Learned estimates of DFT results for possibly hypothetical materials

When Mg₄Ta₂O₉ (0001)/Si (110), fit 2 is calculated with ML-r2SCAN+rVV10 (remark: this method failed a lab check), the W_sep is 0.4 J/m^2.
When BaF₂ (111)/SnSe₂ (0001) is calculated with ML-r2SCAN+rVV10 (remark: this method failed a lab check), the W_sep is 0.3 J/m^2.
We ran ML-r2SCAN+rVV10 on ilmenite-type CaSnO₃ (011̄2)/Ba₃V₂O₈ (0001), fit 2 (remark: this method failed a lab check) and found that its W_sep is 0.8 J/m^2.
When Bi₂TeO₅ (100)/cubic CuI (100), fit 2 is calculated with ML-r2SCAN+rVV10 (remark: this method failed a lab check), the W_sep is 0.4 J/m^2.
We ran ML-r2SCAN+rVV10 on Pm-3m Ca3SnO(100) on I41/amd Mg2NF(001) (remark: this method failed a lab check) and found that its W_sep is 1.0 J/m^2.
We ran ML-r2SCAN+rVV10 on GdNbO₄ (010)/HfS₂ (0001) (remark: this method failed a lab check) and found that its W_sep is 0.4 J/m^2.
When P63mc MgTe(10-10) on R-3m B6P(10-11) is calculated with ML-r2SCAN+rVV10 (remark: this method failed a lab check), the W_sep is 1.4 J/m^2.
We ran ML-r2SCAN+rVV10 on P63/mmc Ti2AlN(0001) on P21/c Pd7Se2(001) (remark: this method failed a lab check) and found that its W_sep is 4.7 J/m^2.
When LiTa₃O₈ (110)/Cu₂ZnSnSe₄ (100) is calculated with ML-r2SCAN+rVV10 (remark: this method failed a lab check), the W_sep is 0.5 J/m^2.
We ran ML-r2SCAN+rVV10 on ZrN (100)/CdZnTe₂ (001) [zincblende (100)] (remark: this method failed a lab check) and found that its W_sep is 1.0 J/m^2.
We ran ML-r2SCAN+rVV10 on Cu₃Sn (021)/Zn₂V₂O₇ (110) (remark: this method failed a lab check) and found that its W_sep is 0.7 J/m^2.
We ran ML-r2SCAN+rVV10 on Y₂BiO₂ (001)/SrPd₂ (110) (remark: this method failed a lab check) and found that its W_sep is 2.5 J/m^2.
We ran ML-r2SCAN+rVV10 on RbCl (100)/CuGaS₂ (103) (remark: this method failed a lab check) and found that its W_sep is 0.3 J/m^2.
When Pm-3m TiRu(100) on P63cm YInO3(10-10) is calculated with ML-r2SCAN+rVV10 (remark: this method failed a lab check), the W_sep is 3.0 J/m^2.
We ran ML-r2SCAN+rVV10 on Fe₂B (101)/Si (100) (remark: this method failed a lab check) and found that its W_sep is 3.1 J/m^2.
We ran ML-r2SCAN+rVV10 on BaS (100)/BaSiO₃ (001) (remark: this method failed a lab check) and found that its W_sep is 0.6 J/m^2.
We ran ML-r2SCAN+rVV10 on AgAlSe₂ (110)/PbTe (100) (remark: this method failed a lab check) and found that its W_sep is 0.4 J/m^2.
We ran ML-r2SCAN+rVV10 on RbN₃ (100)/RuS₂ (100) (remark: this method failed a lab check) and found that its W_sep is 0.6 J/m^2.
When SrMg₂As₂ (0001)/Si₃Ge (112) [diamond structure (110)] is calculated with ML-r2SCAN+rVV10 (remark: this method failed a lab check), the W_sep is 1.1 J/m^2.
When MgS (100)/α-W (111), fit 3 is calculated with ML-r2SCAN+rVV10 (remark: this method failed a lab check), the W_sep is 1.7 J/m^2.
We ran ML-r2SCAN+rVV10 on FeSn (101̄0)/Bi₁₂SiO₂₀ (100) (remark: this method failed a lab check) and found that its W_sep is 1.2 J/m^2.
We ran ML-r2SCAN+rVV10 on Fm-3m SrTe(100) on F-43m GaN(100), fit 2 (remark: this method failed a lab check) and found that its W_sep is 1.6 J/m^2.
When P63/mmc Ti(0001) on C2/m TaAs2(10-1), fit 2 is calculated with ML-r2SCAN+rVV10 (remark: this method failed a lab check), the W_sep is 3.4 J/m^2.
When P63/mmc Hf(10-11) on Fd-3m ZnGa2O4(100) is calculated with ML-r2SCAN+rVV10 (remark: this method failed a lab check), the W_sep is 4.6 J/m^2.
When R-3m SnSb2Te4(0001) on P4/nmm SnO(001) is calculated with ML-r2SCAN+rVV10 (remark: this method failed a lab check), the W_sep is 0.3 J/m^2.
When WSe₂ (0001)/CaGeN₂ (110) is calculated with ML-r2SCAN+rVV10 (remark: this method failed a lab check), the W_sep is 0.4 J/m^2.
When Nb₃Al₂C (100)/Ni₂Si (001) is calculated with ML-r2SCAN+rVV10 (remark: this method failed a lab check), the W_sep is 4.3 J/m^2.
When ZrW₂ (111)/GeF₂ (100) is calculated with ML-r2SCAN+rVV10 (remark: this method failed a lab check), the W_sep is 3.3 J/m^2.
We ran ML-r2SCAN+rVV10 on ZnTe (110)/monoclinic Ga₂O₃ (100) (remark: this method failed a lab check) and found that its W_sep is 0.2 J/m^2.
We ran ML-r2SCAN+rVV10 on P42/nmc Nb4O5(100) on Fm-3m Rb2PtCl6(100), fit 4 (remark: this method failed a lab check) and found that its W_sep is 0.9 J/m^2.
When YB₄ (100)/Ag₂BaSnSe₄ (010) is calculated with ML-r2SCAN+rVV10 (remark: this method failed a lab check), the W_sep is 1.7 J/m^2.
We ran ML-r2SCAN+rVV10 on hexagonal GaN (112̄0)/SrO (100) (remark: this method failed a lab check) and found that its W_sep is 1.2 J/m^2.